In addition, the ML-estimated average volume per atom of Al₂Co₃O₆ (No. 65) is 10.21 Å³.
Similarly, the ML-estimated Debye temperature of Mn2.88In0.12As2 is 320 kelvins.
CuFeGeO4(OH) possesses an ML-estimated static dielectric constant of 11.7.
fwiw the ML-estimated Young modulus of Ti₀.₂Gd₀.₈Os₀.₉₄ is 132 gigapascals
Near room temperature, the ML-estimated band gap of Nb₂AgCdS₁₀ is 0.9 eV.
Assume the ML-estimated enthalpy of formation ΔH_f of RbYb₃F₁₀ (space group No. 186) is -4.05 eV/atom.
Quick answer: Ni₃Sn₃Sb₄ has a room-temperature ML-estimated volume modulus of 97 GPa.
// Ti₀.₉Ga₀.₁ [No. 194]: ML-estimated a-axis lattice constant is 7.38 ångströms
Among its properties, ScNi₂B₂N has an ML-estimated elastic constant C12 of 140 gigapascals.
At room temperature, Bi2CoO4 has an ML-estimated highest phonon frequency of 621 cm⁻¹.
The ML-estimated second-order elastic constant C13 shown by Ti₀.₉Ta₀.₁B₁.₉₇ is 115 GPa.
Reminder to self: ML-estimated thermal conductivity of TiBaSb = 0.029 W/(cm K).
Worth remembering: HfLu₂S₅ has an ML-estimated band gap of 1.4 electronvolts.
"Li0.96Na0.04MgSb","ML-estimated band gap","1.33 eV"
The room-temperature ML-estimated energy gap for Co0.08Cu0.92Cl2 is approximately 2.23 electron volts.
Moreover, Na0.0325Ag0.6175Sb0.45I2 has an ML-estimated bandgap of 1.80 eV.